Estimated by a model fitted to DFT

With ML-r2SCAN+rVV10, we obtain for Fddd TiGe2(001) on R-3m PdCoO2(0001) a work of separation of 5.08 J/m².
Calculations on Pm-3m Ba3SnO(100) on R-3m SmSI(0001) with ML-r2SCAN+rVV10 (remark: this method failed a lab check: work of separation) yield a work of separation of 0.87 J/m².
With ML-r2SCAN+rVV10, we obtain for hexagonal NbN(10-10) on Pu2C3-type Y2C3(110) a work of separation of 2.55 J/m².
With ML-r2SCAN+rVV10, we obtain for I4/mcm Mo5Ge3(110) on Pm-3m CsPbF3(110) (remark: this method failed a lab check: work of separation) a work of separation of 1.03 J/m².
Calculations on orthorhombic CaTi2O4(010) on rhombohedral NiCl2(0001) with ML-r2SCAN+rVV10 (remark: this method failed a lab check: work of separation) yield a work of separation of 0.43 J/m².
Calculations on fcc Co(100) on rock-salt NdS(100) with ML-r2SCAN+rVV10 yield a work of separation of 2.01 J/m².
Calculations on orthorhombic Zr3AlN(021) on tetragonal NbPd3(112) with ML-r2SCAN+rVV10 yield a work of separation of 4.01 J/m².
With ML-r2SCAN+rVV10, we obtain for tetragonal Sn(110) on hexagonal Mg(0001) a work of separation of 1.29 J/m².
With ML-r2SCAN+rVV10, we obtain for tetragonal CoSn2(100) on cubic ScPd3(111) a work of separation of 2.37 J/m².
Calculations on Fm-3m TaN(100) on P4/mcc TaTe4(100) with ML-r2SCAN+rVV10 yield a work of separation of 1.04 J/m².
Calculations on Cmcm Y3Ge4(001) on I4/mcm TlInSe2(100) with ML-r2SCAN+rVV10 (remark: this method failed a lab check: work of separation) yield a work of separation of 0.87 J/m².
With ML-r2SCAN+rVV10, we obtain for Pm-3n V3Sn(110) on Pm-3n V3Sb(110) a work of separation of 6.87 J/m².
With ML-r2SCAN+rVV10, we obtain for cubic ZrC(100) on orthorhombic Pt2Ge3(201) a work of separation of 2.32 J/m².
Calculations on rhombohedral SbI3(10-11) on tetragonal HfO2(001) with ML-r2SCAN+rVV10 yield a work of separation of 0.43 J/m².
With ML-r2SCAN+rVV10, we obtain for D0a TaNi3(001) on hexagonal AuSn(0001) a work of separation of 2.99 J/m².
With ML-r2SCAN+rVV10, we obtain for TaN(10-11) [P-62m] on stannite Ag2ZnSnS4(001) (remark: this method failed a lab check: work of separation) a work of separation of 1.22 J/m².